Surrogate-model predictions

ML-estimated HSE06 predicts that an In dopant on a Hf site next to an Y dopant on a Hf site (In_Hf–Y_Hf) in monoclinic hafnium dioxide in No. 14 has an Eb (positive if bound) for EF = Ev + Eg/2 of -0.15 eV.
estimated HSE06 gives Ca on Si's site next to interstitial O in β-Si3N4 in P63/m an Eb (positive if bound) for (Ca_Si–O_i)⁺¹ from Ca_Si⁺¹ + O_i⁰ of 1.74 eV.
estimated HSE06 gives a Li interstitial defect next to a vanadium interstitial defect in c-elemental silicon an Eb (positive if bound) for n-type limit, EF = Ec of 0.65 eV.
ML-HSE06 predicts that a Ti dopant on a Mo site next to a Zn dopant on a Mo site (Ti_Mo–Zn_Mo) in molybdenite (molybdenum(IV) sulfide) in No. 194 has an Eb (positive if bound) for n-type limit, EF = Ec of -1.56 eV.
ML-HSE06 predicts that Hf on Si's site next to Mo on Si's site in ZrSiO4 in I41/amd has an Eb (positive if bound) for (Hf_Si–Mo_Si)⁺² from Hf_Si⁰ + Mo_Si⁺² of 0.1 eV.
ML-HSE06 predicts that a Na dopant on a Si site next to a native O interstitial (Na_Si–O_i) in alpha-quartz silicon(IV) oxide in No. 154 has an Eb (positive if bound) for (Na_Si–O_i)⁻¹ from Na_Si⁻¹ + O_i⁰ of 2.96 eV.
ML-predicted HSE06 predicts that Si on Al's site next to interstitial Ni in rhombohedral LaAlO3 in R-3c has an Eb (positive if bound) for (Si_Al–Ni_i)⁺⁵ from Si_Al⁺¹ + Ni_i⁺⁴ of -0.47 eV.
ML-predicted HSE06 predicts that a Fe dopant on an Al site next to an Y dopant on an Al site (Fe_Al–Y_Al) in wurtzite aluminium nitride in No. 186 has an Eb (positive if bound) for p-type limit, EF = Ev of 0.12 eV.
ML-estimated HSE06 gives a C dopant on a Ti site next to a N interstitial defect (C_Ti–N_i) in rutile titanium(IV) oxide an Eb (positive if bound) for neutral defects of 1.27 eV.
ML-predicted HSE06 gives a Ga dopant on an O site next to a Fe interstitial defect (Ga_O–Fe_i) in α-quartz germanium oxide an Eb (positive if bound) for (Ga_O–Fe_i)⁺⁵ from Ga_O⁺³ + Fe_i⁺² of -1.68 eV.
estimated HSE06 gives a substitutional Te impurity next to a Fe interstitial defect (Te_Ge–Fe_i) in germanium-I an Eb (positive if bound) for p-type limit, EF = Ev of -0.41 eV.
surrogate HSE06 gives a Hf dopant on a La site next to a Ni interstitial defect (Hf_La–Ni_i) in hexagonal lanthanum(III) oxide in No. 164 an Eb (positive if bound) for (Hf_La–Ni_i)⁻³ from Hf_La⁻¹ + Ni_i⁻² of 0.58 eV.